Machine-learning estimates, not calculations

zinc-blende BAs, first-neighbour pair formed by the Ni_B substitutional defect and the B vacancy / ML-HSE06 / binding energy at E_F = the conduction band's bottom: -0.13 eV